Q: What does ML-r2SCAN meta-GGA give for ZnInY (space group #12)?
A: The reflectance (550 nm) is 50.4 %.

Task: estimate the ML-r2SCAN meta-GGA result for BaMgMnGe2 (space group I-4m2).
Answer: reflectance (550 nm) 46.2 %

Task: estimate the ML-r2SCAN meta-GGA result for Pt3GaAl2 (space group #123).
Answer: reflectance (550 nm) 48.2 %

Task: estimate the ML-r2SCAN meta-GGA result for Sc2Ni2Si (space group C2/c).
Answer: reflectance (550 nm) 50.3 %

Q: What does ML-r2SCAN meta-GGA give for Zr3Cu2Ga4 (space group #12)?
A: The reflectance (550 nm) is 45.6 %.

Task: estimate the ML-r2SCAN meta-GGA result for Ba3Si2GeSe2 (space group #164).
Answer: reflectance (550 nm) 28.3 %

Q: What does ML-r2SCAN meta-GGA give for TaCo6Al5 (space group #71)?
A: The reflectance (550 nm) is 47.3 %.

Task: estimate the ML-r2SCAN meta-GGA result for TiTaAlC (space group #187).
Answer: reflectance (550 nm) 43.5 %